Approximate values from a learned model for possibly hypothetical materials.

ML-DFT (r2SCAN) run on Zn4IrNiLa2 (space group Amm2, No. 38) finished: inverse volume compressibility = 79 GPa
ML-r²SCAN+rVV10 run on Ba10Sb4O3 (space group I4/mmm) finished: inverse volume compressibility = 42 GPa
ML-DFT (r2SCAN) run on NH4ZrSnF7 (space group Pmna, No. 53) finished: inverse volume compressibility = 25 GPa
ML-r²SCAN+rVV10 run on Zr4Ca3BaSe12 (space group Pm, No. 6) finished: inverse volume compressibility = 46 GPa
ML-DFT (r2SCAN) run on FeTeC (space group P6_3cm, No. 185) finished: inverse volume compressibility = 33 GPa
ML-r²SCAN+U run on IrTi11O24 (space group C2, No. 5) finished: inverse volume compressibility = 208 GPa
ML-DFT (r2SCAN) run on Sm5Co2B6 (space group R-3m) finished: inverse volume compressibility = 89 GPa
ML-DFT (r2SCAN) run on Pt2EuGe2 (space group I4/mmm, No. 139) finished: inverse volume compressibility = 110 GPa